Surrogate-model predictions

- CoSi₂(110) on TaN(10-11) (P-6m2): ML-r2SCAN+rVV10 interface separation energy 4.17 J/m^2
- Mo(111) on Er₂O₂Se(0001): ML-r2SCAN+rVV10 (remark: this method failed a lab check: work of separation) interface separation energy 1.94 J/m^2
- VNi₃(112) on PbCl₂(001): ML-r2SCAN+rVV10 (remark: this method failed a lab check: work of separation) interface separation energy 1.2 J/m^2
- FePt(101) on Nb₂AlC(0001): ML-r2SCAN+rVV10 interface separation energy 4.98 J/m^2
- Rh(001) on ReO₃(110) (rhenium trioxide structure): ML-r2SCAN+rVV10 (remark: this method has passed no lab check, and failed one on pairs that react) work of interfacial separation per unit area 1.38 J/m^2
- NaCl(100) on Sb₂AsS₂(20-1): ML-r2SCAN+rVV10 interface separation energy 0.27 J/m^2
- Mo(100) on Mn₂Au(110): ML-r2SCAN+rVV10 interface separation energy 3.36 J/m^2
- Ca₂GeO₄(100) on ZnO(10-10): ML-r2SCAN+rVV10 interface separation energy 1.82 J/m^2
- cubic GaN(100) on SiC₂N₄(100): ML-r2SCAN+rVV10 interface separation energy 2.55 J/m^2
- Pm-3m SrMg(111) on Fd-3m LaNi2(100): ML-r2SCAN+rVV10 interface separation energy 1.87 J/m^2
- Ho(10-10) on PdCu₃(111): ML-r2SCAN+rVV10 interface separation energy 3.43 J/m^2
- NiGe(001) on YAg(100): ML-r2SCAN+rVV10 interface separation energy 3.23 J/m^2